Formula & Method & Remark & n-type Schottky barrier [eV] \\
\hline
HfN(100)/single-layer WS$_{2}$ & ML-r2SCAN+rVV10 with HSE06 band edges & this method failed a lab check & 0.29 \\
Ca$_{2}$N/single-layer InSe & ML-r2SCAN+rVV10 with HSE06 band edges & this method failed a lab check & 0.37 \\
Ga(010)/single-layer BiOBr & ML-r2SCAN+rVV10 with HSE06 band edges & this method failed a lab check & -0.29 \\
ZrSiTe/single-layer PtSe$_{2}$ & ML-r2SCAN+rVV10 with HSE06 band edges & this method failed a lab check & 0.95 \\